These calculated values have been blurred a little, so none is exact.

For Cu on Zn's site next to a vacancy of O in wurtzite ZnO (P63mc), we find the approximate HSE06 transition level above valence band (+2/+1) to be 1.51 eV.
The approximate HSE06 + SOC result for the electron barrier from the first layer into the second of the Zn₀.₇₅Cd₀.₂₅S₀.₅Se₀.₅/GaAs heterojunction on GaAs(110) (remark: this method failed a lab check: barrier for electrons) is about 0.3 eV.
Estimated work of separation for a Pd (001) coating on La₂O₃ (0001) (A-type sesquioxide type) (remark: this method failed a lab check: a work of adhesion's change between two substrates) (approximate r²SCAN+rVV10): about 1.3 J/m².
In this work, the conduction offset (film less substrate) for Pa-3 MgTe2(100) on R-3m BaNiF6(10-10) at the approximate r²SCAN+rVV10 with HSE06 band edges level is 0.7 eV.
Checked the approximate r²SCAN lowest energy found relative to the nearest pair (charge -1, 4.51 Å apart) for the Al-N pair (Al_{Y}–N_{O}) in cubic Y₂O₃ and got about 0.4 eV.
Applied to the Ba₀.₅Sr₀.₅TiO₃/PbHf₀.₂₅Ge₀.₇₅O₃ heterojunction on KSbO₃(001) (remark: this method failed a lab check: barrier for electrons), approximate dielectric-dependent hybrid + SOC gives the electron barrier from the first layer into the second as about 0.4 eV.
